ML estimates for known or invented materials (not simulated directly).

At the ML-r2SCAN with HSE06 band edges level, F on O's site in LaNbO4 (C2/c) (in the growth that favours it most) (remark: further charges may be stable) shows a ΔEf(q = -1) with the Fermi energy at the VBM of 5.92 eV.

At the ML-r2SCAN+rVV10 and r2SCAN level, ordered Zn0.25Cd0.75Te0.5Se0.5 (P3m1, No. 156) shows a maximum g33 over all directions of 43 mV m/N.

At the ML-r2SCAN level, BiMgTaO6 (P42nm) shows a first-order pressure coefficient of the electronic gap of 31 meV/GPa.

At the ML-r2SCAN+rVV10 with HSE06 band edges level, a N-on-S substitution (N(S)) in Sn2CdGeO3S (Cm, No. 8) (in the growth that favours it most) (remark: further charges may be stable) shows a ΔEf(q = -1) with the Fermi energy at the VBM of 2.97 eV.

At the ML-r2SCAN with HSE06 band edges level, a Sn-on-Sb substitution (Sn(Sb)) in schafarzikite-type zinc antimonite (in the growth that favours it most) (remark: further charges may be stable) shows a ΔEf(q = 0) with the Fermi energy at the VBM of 1.66 eV.

At the ML-r2SCAN+rVV10 with HSE06 band edges level, I-42m Cu2CdSnTe4(101) deposited on Fm-3m PbTe(110) shows a conduction band offset Ec(film) − Ec(substrate) of 0.28 eV.

According to ML-r2SCAN+U, MnP3O8 (P21/m) has a volume magnetization μ0M of 0.227 T.

At the ML-r2SCAN+rVV10 and r2SCAN level, BaAg2ZrSeS3 (P1, No. 1) shows an absolute infrared intensity of the most intense band of 504 km/mol.

At the ML-r2SCAN level, AlGeRu4 (Cmcm) shows an interband ε2 at 5 eV of 9.0.

According to ML-r2SCAN, Ba2SnO4 (dibarium stannate) (I4/mmm, No. 139) has an electron polaron effective mass of 0.59 m0.

At the ML-r2SCAN+rVV10 level, La14CuSi21N (I-4m2, No. 119) shows a crystal density of 5.15 g/cc.

According to ML-r2SCAN, GdCoGa5 (P4/mmm, No. 123) has an interband ε2 at 1.5 eV of 24.8.